Estimates from a network trained on simulations (not calculations).

Crystal  Functional  Remark  Work of separation with slabs frozen at the interface geometry [J/m^2]
GaW on amorphous HfO2  ML-r²SCAN  a learned potential made the glass  0.92
Pt3Pb on amorphous ZrO2  ML-r²SCAN  a learned potential made the glass  0.74
Al3Pd on amorphous Al2O3  ML-r²SCAN  a learned potential made the glass  1.61
IrW/a-Al₂O₃  ML-r²SCAN  a learned potential made the glass  2.32
crystalline Ti₃MoC₄/a-ZrO₂  ML-r²SCAN  a learned potential made the glass  1.53
Mg₃Ru/a-HfO₂, with 2 O/nm² at the interface  ML-r²SCAN  a learned potential made the glass  2.81
crystalline Pt₃Ni/a-HfSiO₄  ML-r²SCAN  a learned potential made the glass  0.79
W₃Ru/a-Al₂O₃, with 4.5 O/nm² at the interface  ML-r²SCAN  a learned potential made the glass  2.23